To the reader: each result here is what a machine-learned model estimates the named functional would give, not a calculation or measurement. Some random noise has been added.

This section concerns the Au(111)/Ta3N5(011) interface after the addition of C at 1 monolayer coverage (remark: this method failed its lab check), whose work of separation after relaxation in estimated r2SCAN+rVV10 is 0.88 J m⁻².
At the estimated r²SCAN level, the work of separation (relaxed separated slabs minus the joined interface, per unit area, with the impurity on its preferred side) for In(101) in contact with NiSi2(110) across an interface containing N impurities at 2.9e14 cm⁻² (remark: not checked against measurements) is 1.0 J m⁻².
For the interface between TiN(001) and rock salt-type TaN(110) containing 13.8 C atoms per square nanometre (remark: not checked against measurements), the interfacial work of separation expected from estimated r²SCAN is 1.4 J m⁻².
Estimated r²SCAN | Au(111) in contact with KCl(001) across an interface containing a sheet density of 7.7e14 S atoms per cm² (remark: not checked against measurements) | work of separation | 0.0 J m⁻²
Density functional theory with estimated r2SCAN+rVV10 puts the impurity-modified work of separation for Nb(110) on HfSiO4(101) with a sheet density of 9.7e14 Mn atoms per cm² trapped beneath the film (remark: this method failed a lab check: a work of adhesion's change between two substrates) at 2.08 J m⁻².
Within estimated r2SCAN+rVV10, the relaxed film-substrate work of separation for Sr-ended SrSnO3(010) covered first with 1.1e15 F atoms per square centimetre and then with Ru(0001) (remark: this method failed a lab check: a work of adhesion's change between two substrates) comes to 1.15 J m⁻².
Here the relaxed work of separation (cost per unit area of detaching the film, with the impurity on the more favourable face) for a layer of Cu(001) on a substrate of TiC(110) with H at 1/2 monolayer coverage sandwiched between them (remark: not checked against measurements) is given by estimated r²SCAN as 1.9 J m⁻².
Q: What is the estimated r2SCAN+rVV10 work of separation (relaxed, with the impurity staying on whichever surface gives the lower energy) for the Cu(111)/YTaO4(010) stack with B at an areal density of 7.5 nm^-2 between the layers (remark: this method failed a lab check: a work of adhesion's change between two substrates)? A: 0.79 J m⁻².
When In(101) on MgF2(110) with P at a dose of 5.1e14 cm^-2 between them (remark: this method failed a lab check: a work of adhesion's change between two substrates) is treated with estimated r2SCAN+rVV10, the relaxed work of separation (impurity left on the energetically preferred surface) is about 0.5 J m⁻².
Checked the estimated r2SCAN+rVV10 relaxed separation energy per unit area for Ni(111) on N-ended ε-TaN-type TaN(11-21) with C at 10.5 atoms per nm² between them (remark: this method has passed no lab check, and failed one on pairs that react) and got 2.36 J m⁻².
The estimated r²SCAN result for the interfacial work of separation of an interface holding N impurities at 7.5e14 cm⁻² between Ba(110) and MoC(10-10) (remark: not checked against measurements) is about 1.76 J m⁻².
Going by estimated r2SCAN+rVV10, the interfacial work of separation (both surfaces relaxed, impurity retained by the one that binds it more strongly) for a film of K(110) on LaAlO3(11-20) with 12.4 atoms of Ti per square nanometre at the interface (remark: this method failed a lab check: a work of adhesion's change between two substrates) should be about 0.6 J m⁻².
Next is the interface between In(101) and YF3(111) containing 5.0 atoms of Mn per square nanometre (remark: not checked against measurements), where estimated r²SCAN puts the relaxed work of adhesion at about 0.3 J m⁻².
With estimated r2SCAN+rVV10, the relaxed interfacial work of separation for CuZn(110) on N-ended tungsten carbide-type TaN(0001) with Cl at a dose of 6.1e14 cm^-2 trapped beneath the film (remark: this method has passed no lab check, and failed one on pairs that react) is 0.72 J m⁻².
In the estimated r²SCAN description of the Rh(001)/4H-type SiC(10-10) boundary decorated with H at a dose of 7.5e14 cm^-2 (remark: not checked against measurements), the interfacial work of separation (both surfaces relaxed, impurity retained by the one that binds it more strongly) is about 1.7 J m⁻².
